According to ML-r2SCAN with HSE06 band edges, Al substituting for Ti (AlTi) in BaTi5O11 (barium pentatitanate) (space group No. 14) (in the growth that favours it most) (remark: further charges may be stable) has a defect formation energy E^f for a mid-gap Fermi level of 0.47 eV.
According to ML-DFT (r2SCAN), Sm3Er2Pt2Pb (space group I-42m) has a bulk modulus B of 69 GPa.
At the ML-DFT (r2SCAN) level, crystalline WGa on amorphous HfO2 with 4.5 O/nm² between them (remark: a learned potential made the glass) shows an unrelaxed W_sep of 2.60 J m-2.
At the ML-DFT (PBEsol) level, the (100) surface of Hf8ON4 (space group No. 115) shows a surface energy σ of 1.78 J m-2.
According to ML-HSE06 with spin-orbit coupling, CdK2GeS4 (space group No. 121) has an estimated VBM–CBM gap of 3.48 eV.
At the ML-r2SCAN+rVV10 level, amorphous Si80Mo20 oxynitride with 44% N (remark: a learned potential made the glass) shows a density (d) of 3.33 g/cc.
According to ML-DFT (r2SCAN), the (001) surface of ZrO2 (zirconia) (space group No. 12) has an ionization energy of 6.96 eV.
At the ML-DFT (r2SCAN) level, Au3Co2Zr3 (space group No. 189) shows a plasma energy ħω_p of 3.00 eV.
According to ML-DFT (r2SCAN), BaSrTe2Au2F2 (space group P21) has an εs of 14.7.
At the ML-HSE06 + SOC level, AlN/Cd0.0625Zn0.9375O on In0.375Al0.5Ga0.125N(10−10) (remark: this method failed a lab check) shows a valence band discontinuity ΔEv (positive if higher in AlN) of -0.53 eV.
According to ML-DFT (r2SCAN), Ge dissolved in Ni at 750 K has a Gibbs free energy of grain boundary segregation of -0.37 eV.
According to ML-r2SCAN+rVV10 on a learned potential's paths, migration of the Cl vacancy in Cs2PtCl4 (cesium tetrachloroplatinate) (space group No. 123) (ion charge: -1, path: the easiest) has an activation barrier for hopping of 0.52 eV.